Surrogate-model predictions

Calculations on A15 W (100) with a cubic ZrIr3 (110) overlayer with surrogate r2SCAN+rVV10 yield a work of separation of 6.38 J/m².
Calculations on Fm-3m Co2FeSi(110) on Pnma Cr3C2(100) with surrogate r2SCAN+rVV10 yield a work of separation of 4.93 J/m².